Estimates, from a fitted model

# ML-estimated bulk modulus [GPa]
Ba<sub>2</sub>Li<sub>2</sub>MgF<sub>8</sub> | 62
Nb<sub>3</sub>Al<sub>2</sub>Pd | 176
Sr<sub>2</sub>Lu(CuO<sub>2</sub>)<sub>4</sub> | 117
Ba<sub>2</sub>ClF<sub>4</sub>Li | 49.8
CaIn<sub>5</sub>As<sub>3</sub> | 48.1
YPd1.2Pt1.8 (P63/mmc) | 168
ErI | 34.0
MgAs<sub>2</sub> | 41.1